Throughout this document, values are a machine-learned model's estimates of what the named functional would produce, not calculations or measurements. Some random noise has been added.

For the Sn(100)/CoSi<sub>2</sub>(111) (fluorite type) stack with F at 6.6 atoms per nm² between the layers (remark: this method has passed no lab check, and failed one on pairs that react), we find the surrogate r²SCAN+rVV10 work of separation after relaxation to be 0.56 J/m².
The entry for the interface between Au(111) and IrO<sub>2</sub>(110) (rutile type) containing 10.0 atoms of S per square nanometre (remark: not checked against measurements) records the surrogate r2SCAN relaxed work of separation as 0.53 J/m².
For the Al<sub>Ga</sub>–Si<sub>O</sub> center in beta-gallium oxide, we find the surrogate HSE06 pairing energy for neutral defects (positive if bound) to be -0.6 eV.
For the E_bind for neutral defects (> 0 is attractive) of Br on As's site next to interstitial Mn in zinc-blende AlAs (F-43m), surrogate HSE06 yields 0.2 eV.
Result for the complex formed by a Fe interstitial and a substitutional Se dopant in Si, surrogate HSE06 level, binding energy (positive if they attract) (between neutral defects): 0.7 eV.
Checked the surrogate HSE06 binding energy (energy cost of separating the pair) for neutral defects for interstitial Hf next to interstitial W in zinc-blende SiGe (F-43m, an ordered alloy) and got 1.4 eV.
For reference, the surrogate r2SCAN segregation energy (energy change on moving the dopant from inside the semiconductor to its most stable interface site) for As on the Ge sublattice at an interface site in the HfGe/Ge(110) stack (remark: an idealized interface) is -1.08 eV.
The surrogate r²SCAN+rVV10 functional places the interfacial work of separation for TiN(001) deposited over 8.4 atoms/nm² of Zr on TiSi<sub>2</sub>(001) (C49 structure) (remark: this method has passed no lab check, and failed one on pairs that react) at 2.5 J/m².
We consider In(101)/ZrC(001) (rock salt type) with 9.9e14 atoms/cm² of H between film and substrate (remark: not checked against measurements), for which the surrogate r2SCAN work of separation (relaxed separated slabs minus the joined interface, per unit area, with the impurity on its preferred side) is 0.3 J/m².
Surrogate r2SCAN segregation energy (dopant energy at the best interface site minus that inside the semiconductor) for Te on the Si sublattice sitting between the Sc (hcp) film and the SiGe(110) surface (remark: an idealized interface): -3.5 eV.
The short answer is that the surrogate HSE06 pair binding energy for neutral pair from neutral constituents (positive means attraction) for tellurium on the oxygen site adjacent to a scandium interstitial in IGZO (InGaZnO4) (P2/m, #10, long-range-ordered alloy) is 0.17 eV.
With exchange and correlation described by surrogate HSE06, the association energy for neutral pair from neutral constituents (energy released on pairing) for interstitial Cu next to interstitial F in monoclinic ZrO2 (P21/c) is 3.8 eV.
If surrogate HSE06 is used for the defect in Ge made by adding the B_i defect to a dopant-vacancy complex of composition C2V, the resulting interstitial trapping energy (energy before capture minus energy after, neutral charge states throughout) is 5.31 eV.
If surrogate HSE06 is used for cerium-site copper paired with cerium-site vanadium in ceria (CeO2) (Fm-3m), the resulting binding energy Eb (neutral pair from neutral constituents, positive means attraction) is 3.2 eV.
What does surrogate r2SCAN give for the best-site segregation energy (interface minus semiconductor interior) of substitutional Sn located at the Si(100)/Mo<sub>3</sub>Ge (A15) boundary (remark: an idealized interface)? -0.6 eV.
For the interstitial trapping energy (energy before capture minus energy after, neutral charge states throughout) of a monovacancy with two Se substituted in its first shell in diamond-cubic germanium (No. 227) after capturing one Ta atom in an interstitial position, surrogate HSE06 yields 2.5 eV.
